Estimates for ideal, clean interfaces

Q: What does ML-estimated r2SCAN+rVV10 give for TaN (101̄0) [P6̄m2] grown on cubic La (100)?
A: The ideal work of separation (W_sep) is 2.7 J m⁻².

Q: What does ML-estimated r2SCAN+rVV10 give for monoclinic Cu₂SiS₃ (010) grown on trigonal MgCl₂ (0001)?
A: The ideal work of separation (W_sep) is 0.2 J m⁻².

Q: What does ML-estimated r2SCAN+rVV10 give for P4/mmm CuAu(101) on Pnma SrCaSi(100) (remark: this method failed a lab check: work of separation)?
A: The ideal work of separation (W_sep) is 1.7 J m⁻².

Q: What does ML-estimated r2SCAN+rVV10 give for I-42d ZnSnP2(110) on Pnma Sb2Se3(101)?
A: The ideal work of separation (W_sep) is 0.5 J m⁻².

Task: estimate the ML-estimated r2SCAN+rVV10 result for C15 YNi₂ (110) grown on spinel ZnAl₂S₄ (110) (remark: this method failed a lab check: work of separation).
Answer: ideal work of separation (W_sep) 2.4 J m⁻²

Task: estimate the ML-estimated r2SCAN+rVV10 result for hexagonal Na₃As (0001) grown on loellingite FeAs₂ (010).
Answer: ideal work of separation (W_sep) 0.6 J m⁻²

Task: estimate the ML-estimated r2SCAN+rVV10 result for Fd-3m LaRu2(111) on Fm-3m Al(111).
Answer: ideal work of separation (W_sep) 3.2 J m⁻²

Q: What does ML-estimated r2SCAN+rVV10 give for pyrite-type RuTe₂ (110) grown on hexagonal NaO (101̄0)?
A: The ideal work of separation (W_sep) is 1.1 J m⁻².